Surrogate-model predictions

estimated r2SCAN+rVV10 gives cubic ThRh3(100) covered by hexagonal NbSe2(0001) a separation work of 2.45 J m-2.
estimated r2SCAN+rVV10 predicts that cubic BeTe(100) covered by orthorhombic Sr3Sn2O7(100) has a separation work of 1.71 J m-2.
estimated r2SCAN+rVV10 gives cubic Pt(110) covered by cubic SrHg(110) a separation work of 3.61 J m-2.
estimated r2SCAN+rVV10 predicts that cubic HoTl(110) covered by hexagonal SrAg5(11-21) has a separation work of 1.81 J m-2.
estimated r2SCAN+rVV10 gives cubic YbHg(110) covered by cubic PdAs2(110) a separation work of 2.29 J m-2.
estimated r2SCAN+rVV10 gives cubic HoHg(111) covered by trigonal Ta2C(0001) a separation work of 3.33 J m-2.
estimated r2SCAN+rVV10 predicts that orthorhombic Ca2Si(100) covered by hexagonal Ti(10-10) (remark: this method failed a lab check: work of separation) has a separation work of 2.13 J m-2.
estimated r2SCAN+rVV10 gives PbO(001) (litharge structure) with a Rh(001) overlayer (remark: this method failed a lab check: a work of adhesion's change between two substrates) an ideal work of separation (W_sep) of 1.42 J m-2.
estimated r2SCAN+rVV10 predicts that P63/mmc Ti2GaN(0001) on Fm-3m Cs2TeBr6(111) (remark: this method failed a lab check: work of separation) has a separation work of 1.77 J m-2.
estimated r2SCAN+rVV10 predicts that P42/mnm RuO2(100) on C2 Ni5Ge3(100) has a separation work of 2.36 J m-2.
estimated r2SCAN+rVV10 predicts that tetragonal CaZnF4(001) covered by cubic Ta(100) (remark: this method failed a lab check: work of separation) has a separation work of 1.74 J m-2.
estimated r2SCAN+rVV10 predicts that rhombohedral SbI3(0001) covered by orthorhombic FeP2(010) has a separation work of 0.27 J m-2.
estimated r2SCAN+rVV10 predicts that Cmc21 Ca3Ti2O7(100) on P-4m2 Ga2AsP(112) [zincblende (110)] has a separation work of 0.52 J m-2.
estimated r2SCAN+rVV10 predicts that NbB(111) (CrB structure) with a La(001) overlayer (remark: this method has passed no lab check, and failed one on pairs that react) has an ideal work of separation (W_sep) of 2.9 J m-2.
estimated r2SCAN+rVV10 gives cubic PdGa(110) covered by hexagonal Mg(0001) a separation work of 2.36 J m-2.
estimated r2SCAN+rVV10 predicts that Si-terminated V3Si(111) (A15 structure) with a Re(0001) overlayer (remark: this method has passed no lab check, and failed one on pairs that react) has an ideal work of separation (W_sep) of 4.91 J m-2.
estimated r2SCAN+rVV10 predicts that cubic Rb2TeCl6(100) covered by cubic Ca2Ta2O7(100) has a separation work of 0.75 J m-2.
estimated r2SCAN+rVV10 gives hexagonal SrIn2P2(10-10) covered by tetragonal AlInAs2(100) [zincblende (110)] a separation work of 0.84 J m-2.
estimated r2SCAN+rVV10 predicts that P6222 NbSi2(0001) on P63/mmc Mg(0001) has a separation work of 2.06 J m-2.
estimated r2SCAN+rVV10 gives cubic PbS(100) covered by hexagonal VB2(10-12) (remark: this method failed a lab check: work of separation) a separation work of 2.43 J m-2.
estimated r2SCAN+rVV10 predicts that orthorhombic AlTaO4(010) covered by tetragonal In(110) (remark: this method failed a lab check: work of separation) has a separation work of 0.54 J m-2.
estimated r2SCAN+rVV10 predicts that rhombohedral Al2O3(0001) covered by cubic NdPt2(111) (remark: this method failed a lab check: work of separation) has a separation work of 2.4 J m-2.
estimated r2SCAN+rVV10 gives CuPd(110) on GaPO4(01−12) (berlinite structure) (remark: this method failed a lab check: a work of adhesion's change between two substrates) an ideal work of separation (W_sep) of 0.83 J m-2.
estimated r2SCAN+rVV10 gives Fm-3m NiSi2(110) on R-3m AgScO2(01-12) (remark: this method failed a lab check: work of separation) a separation work of 1.17 J m-2.
estimated r2SCAN+rVV10 predicts that monoclinic TaAs2(20-1) covered by tetragonal TaTe4(100) has a separation work of 0.64 J m-2.
estimated r2SCAN+rVV10 predicts that cubic HfN(100) covered by cubic MgCu2(100) has a separation work of 2.13 J m-2.
estimated r2SCAN+rVV10 predicts that TiO2(101) [P4_2/mnm] covered by hexagonal MoC(10-10) (remark: this method failed a lab check: work of separation) has a separation work of 1.6 J m-2.
estimated r2SCAN+rVV10 predicts that tetragonal Ba3TiS5(001) covered by tetragonal AuI(001) has a separation work of 0.39 J m-2.
estimated r2SCAN+rVV10 gives orthorhombic Bi2GeO5(100) covered by cubic NbRh3(100) (remark: this method failed a lab check: work of separation) a separation work of 3.01 J m-2.
estimated r2SCAN+rVV10 predicts that orthorhombic NiB(010) covered by hexagonal Co(10-10) has a separation work of 3.53 J m-2.
estimated r2SCAN+rVV10 gives rhombohedral SnSb2Te4(0001) covered by tetragonal Dy2O2Te(103) a separation work of 0.34 J m-2.
estimated r2SCAN+rVV10 predicts that hexagonal V2AlC(0001) covered by trigonal TiTe2(0001) has a separation work of 2.1 J m-2.